Estimates, from a fitted model

# ML-estimated band gap energy [electronvolts]; ML-estimated compression modulus [GPa]; ML-estimated formation energy [eV/at.]; ML-estimated thermal conductivity [W m⁻¹ K⁻¹]; ML-estimated mean atomic volume [Å³ per atom]
Cs0.03K1.97SnAu2S4 2.8, 16.8, -0.73, 0.79, 27.0
Cs6Sb21BrS34 1.8, 22.2, -0.52, 0.70, 27.7
Sr3H4N2O10 4.2, 44.1, -1.6, 1.26, 11.25
HgGa2Te4 1.3, 32.2, -0.38, 1.26, 31.0
strontium manganese oxide Sr$_{2}$MnO$_{3}$ 2.7, 101, -2.7, 3.34, 15.06
Cs$_{3}$Bi$_{1.1}$Sb$_{0.9}$Br$_{9}$ 2.4, 13.9, -1.3, 0.241, 38.5
Fe(BrCO)2 2.9, 13.4, -0.75, 2.81, 20.7
scandium lithium copper sulfide ScLi$_{0.4}$Cu$_{0.6}$S$_{2}$ 1.9, 73, -1.7, 2.01, 17.93
EuZn0.8Cd0.2SnS4 2.2, 42.0, -1.2, 1.23, 24.6
K$_{2}$ZnSi$_{3}$Se$_{8}$ 3.1, 22.1, -0.9, 0.85, 27.3
europium holmium lithium selenide EuHoLiSe$_{3}$ 2.0, 45.8, -2.0, 1.55, 24.8
RbSn0.59Ge0.41F3 4.2, 19.1, -2.6, 0.85, 19.63
potassium germanium trichloride 3.9, 12.6, -1.5, 0.78, 29.2
BiI0.55Cl0.45 0.24, 21.9, -0.46, 0.64, 35.0
CsGeCuO$_{3}$ 3.0, 34.7, -1.6, 1.19, 19.24
indium aluminum arsenide In$_{0.8}$Al$_{0.2}$As [F$\bar{4}$3m] 0.8, 62, -0.35, 7.0, 26.6
potassium indium mercury sulfide K$_{3}$In$_{3}$HgS$_{7}$ 2.8, 27.5, -1.0, 0.87, 26.5
Rb$_{4}$CdSb$_{2}$Cl$_{12}$ 3.0, 17.3, -1.6, 0.413, 30.8
Zn$_{2}$InSbSe$_{5}$ 1.8, 33.5, -0.59, 0.95, 26.0
ZnCl1.8Br0.2 5.8, 16.8, -1.4, 1.23, 26.0
SrEu$_{0.8}$Gd$_{1.2}$NiO$_{5}$ 2.5, 132, -3.0, 3.23, 13.15
Tl2Zn0.3Hg2.7Se4 1.4, 26.3, -0.31, 0.275, 27.4
Sr2GeS4 3.1, 39.0, -1.6, 1.34, 25.3
KBr0.97Cl0.03 7.2, 15.4, -2.1, 2.99, 35.9
Eu$_{0.98}$Ba$_{0.02}$HgGeSe$_{4}$ 2.0, 35.6, -0.9, 0.72, 27.5
gallium copper sulfide Ga$_{1.74}$Cu$_{0.26}$S$_{2.6}$ 2.6, 55, -0.9, 2.97, 20.7
Sn$_{0.85}$Yb$_{0.15}$PH$_{5}$NO$_{4}$F [Pnma] 4.3, 26.5, -1.4, 1.06, 10.46
NaB$_{3}$P$_{1.9}$Pt$_{0.1}$S$_{10}$ 2.9, 17.9, -0.56, 2.20, 22.0
indium silver tin sulfide InAgSnS$_{4}$ 1.6, 62, -0.56, 1.11, 22.1
Ga2GeO5 5.3, 135, -2.2, 6.3, 11.76
Ga$_{1.06}$Sb$_{0.94}$Te$_{0.3}$ 0.71, 53, -0.26, 5.7, 28.8
Y$_{2}$BAs$_{3}$ 0.9, 79, -1.0, 4.69, 21.2